Fd-3m HfW2(100) on Pnma Ru4Si3(001) was studied in ML-r2SCAN+rVV10 (remark: this method failed a lab check), where its W_sep equals 5.29 J/m2.
The (001) surface of Gd2Ti6ZnSnO16 [P21/c] was studied in ML-r2SCAN, where its ionization potential equals 4.02 eV.
Within ML-r2SCAN+rVV10, the (100) surface of SrNbS₅ [P2₁/m] is found to have a surface energy γ of 0.36 J/m2.
Within ML-r2SCAN, BaRuP [Cmce] is found to have a ΔE_f of -0.94 eV per atom.
Within ML-r2SCAN+rVV10 with HSE06 band edges, an Y₃TaO₇(110)/Ba₂ZnN₂(110) stack is found to have a band offset VBM(film) − VBM(substrate) of -2.38 eV.
A dilute Y impurity in ω-hafnium was studied in ML-r2SCAN, where its ΔH_sol (elemental solute reference) equals 0.57 eV.
Sr₂MgHfO₆ [Fm3̄m] was studied in ML-r2SCAN, where its plasma frequency equals 2.52 eV.
Pnma GeSe(100) on C2/c BiVO4(010) was studied in ML-r2SCAN+rVV10 with HSE06 band edges, where its band offset VBM(film) − VBM(substrate) equals 2.51 eV.
Within ML-r2SCAN with HSE06 band edges, a La vacancy in La₃ScO₆ [R3̄] (remark: further charges may be stable) is found to have a (0/+1) level relative to the valence band maximum of 1.04 eV.
Within ML-r2SCAN+rVV10, the Rh(111)/single-layer WS₂ contact is found to have an unrelaxed interfacial cleavage energy of 1.45 J/m2.
SmPt₂As₂ [I4/mmm] was studied in ML-r2SCAN (remark: 4f levels left out), where its predicted bandgap equals 0.00 eV.
melt-quenched amorphous GeAsS (atomic ratio Ge:As:S = 12:19:69) was studied in ML-HSE06 (remark: a learned potential made the glass), where its predicted bandgap energy with band tails omitted equals 2.99 eV.